Estimates, from a fitted model

compound | ML-estimated fundamental band gap [eV]
SnBi2S4 [R-3m] 0.75
Li0.94K0.06I [Fm-3m] 5.9
Zn0.98Cd0.02O 3.1
Rb2Cd3I8 3.2
Mo0.82W0.18O0.1Se1.9 1.5
Li0.97Na0.03NbIn0.01O3 [R3c] 3.8
In3AgS5 1.8
Ba7B2.25Au0.75O9F5 3.0
BaMg2N2 [P-3m1] 2.3
BiNb0.16O8TbV1.84 2.6
ZnTe0.38Mo0.62O4 3.6
WS0.56Se1.44 1.7
Y3NiInS7 1.6
Li9Ga13S24 3.9
La4Ge3Te6O6 1.2
Sn0.38Ca0.62S 2.1
GeO2.03H0.0594Cs0.0006 [P4_2/mnm] 4.8
Cs2V4Ca4O15 3.3
Ca2Y2O2Te3 2.2
NaBiSi2O6 [C2/c] 4.0
Sc2BeS4 2.5
CInS [Pnma] 2.2
Ni0.1Zn0.9F2 7.3
SrLaSe3Au 2.0